Estimates for ideal, clean interfaces

Calculations on orthorhombic V6Si5(011) on a hexagonal Nb2AlC(10-10) substrate with ML-estimated r2SCAN+rVV10 yield a W_sep of 2.66 J/m².

Calculations on cubic SrTiO3(110) on a monoclinic HfSe3(001) substrate with ML-estimated r2SCAN+rVV10 yield a W_sep of 0.34 J/m².

With ML-estimated r2SCAN+rVV10, we obtain for cubic CeO2(111) on a tetragonal Sr4As2O(101) substrate a W_sep of 0.81 J/m².

Calculations on orthorhombic Si2CN4(100) on a rhombohedral RbHoO2(10-14) substrate with ML-estimated r2SCAN+rVV10 yield a W_sep of 1.16 J/m².